Machine-learning estimates, not calculations

Rb₂O(110) [Fm3̄m] deposited on SiGe(110) [F4̄3m] by surrogate r2SCAN+rVV10 -> work of separation 1.4 J/m²
TiIr₃(110) [Pm3̄m] deposited on SnO(001) [P4/nmm] by surrogate r2SCAN+rVV10 (remark: this method failed a lab check: work of separation) -> work of separation 2.1 J/m²
Pm-3m SrTl(110) on Pm-3m SrZrO3(110) by surrogate r2SCAN+rVV10 (remark: this method failed a lab check: work of separation) -> work of separation 1.4 J/m²
Ca(111) on LaGaO3(010) (orthorhombic perovskite structure) by surrogate r2SCAN+rVV10 (remark: this method failed a lab check: a work of adhesion's change between two substrates) -> work of separation 3.3 J/m²
PbSe(100) [Fm3̄m] deposited on Ba₂BiSbO₆(011̄2) [R3̄] by surrogate r2SCAN+rVV10 -> work of separation 0.6 J/m²
Pt₃Sn(111)/polar orthorhombic hafnia-type ZrO₂(110) by surrogate r2SCAN+rVV10 (remark: this method failed a lab check: a work of adhesion's change between two substrates) -> work of separation 1.5 J/m²
Pd₂Si(101̄0) [P6̄2m] deposited on W(110) [Im3̄m] by surrogate r2SCAN+rVV10 -> work of separation 4.5 J/m²
Tl(0001) on ZrO2(101) (tetragonal zirconia structure) by surrogate r2SCAN+rVV10 (remark: this method failed a lab check: a work of adhesion's change between two substrates) -> work of separation 0.5 J/m²
AlP(110) [F4̄3m] deposited on NaF(100) [Fm3̄m] by surrogate r2SCAN+rVV10 -> work of separation 0.5 J/m²
Pt₅Se₄(001) [P2₁/c] deposited on HfSe₃(001) [P2₁/m] by surrogate r2SCAN+rVV10 (remark: this method failed a lab check: work of separation) -> work of separation 0.6 J/m²
W(110) [Im3̄m] deposited on FeGa₃(101) [P4₂/mnm] by surrogate r2SCAN+rVV10 (remark: this method failed a lab check: work of separation) -> work of separation 3.9 J/m²
TiAl(101)/YF₃(001) by surrogate r2SCAN+rVV10 (remark: this method failed a lab check: a work of adhesion's change between two substrates) -> work of separation 0.7 J/m²
Na(100) [Im3̄m] deposited on Hf₂S(0001) [P6₃/mmc] by surrogate r2SCAN+rVV10 -> work of separation 1.5 J/m²
Ge(100) [Fd3̄m] deposited on SrZnF₄(001) [I4₁/a] by surrogate r2SCAN+rVV10 -> work of separation 0.4 J/m²
MgPd(110) [Pm3̄m] deposited on SrAgP(0001) [P6₃/mmc] by surrogate r2SCAN+rVV10 (remark: this method failed a lab check: work of separation) -> work of separation 1.4 J/m²
P-3m1 Ta2C(0001) on P-3m1 SrZn2P2(0001) by surrogate r2SCAN+rVV10 (remark: this method failed a lab check: work of separation) -> work of separation 2.6 J/m²
SrAu₂O₄(112) [I4₁/a] deposited on MoS₂(0001) [P6₃/mmc] by surrogate r2SCAN+rVV10 -> work of separation 0.6 J/m²
Ni₃Se₂(011̄2) [R32] deposited on TmAu(110) [Pm3̄m] by surrogate r2SCAN+rVV10 -> work of separation 2.2 J/m²
Tc(101̄0) [P6₃/mmc] deposited on InS(010) [Pnnm] by surrogate r2SCAN+rVV10 (remark: this method failed a lab check: work of separation) -> work of separation 2.9 J/m²
Fe(100) [Im3̄m] deposited on InGaO₃(112̄0) [P6₃/mmc] by surrogate r2SCAN+rVV10 (remark: this method failed a lab check: work of separation) -> work of separation 2.1 J/m²
ScNi₂(111) [Fd3̄m] deposited on TiSi₂(001) [Fddd] by surrogate r2SCAN+rVV10 -> work of separation 5 J/m²
Cu(111) [Fm3̄m] deposited on IrF₃(011̄2) [R3̄c] by surrogate r2SCAN+rVV10 (remark: this method failed a lab check: work of separation) -> work of separation 1.6 J/m²
Pt₂B(0001) [P6₃/mmc] deposited on HgF₂(111) [Fm3̄m] by surrogate r2SCAN+rVV10 (remark: this method failed a lab check: work of separation) -> work of separation 1.5 J/m²
CoGe₂(110) [Cmce] deposited on InGaN₂(100) [Pmc2₁] [wurtzite (11-20)] by surrogate r2SCAN+rVV10 (remark: this method failed a lab check: work of separation) -> work of separation 2.4 J/m²